Surrogate-model predictions

Calculations on a nearest-neighbor pair of Ba on the Hf site and B on the Hf site in monoclinic HfO2 with surrogate HSE06 yield an association energy for B_Hf(-1) + Ba_Hf(-2) → B_Hf–Ba_Hf(-3) of 0.98 eV.

With ML-predicted HSE06, we obtain for P on Si's site next to interstitial Cu in 4H-SiC (remark: shallow levels aren't counted) an energy of the +1/0 transition above the valence band top of 2.06 eV.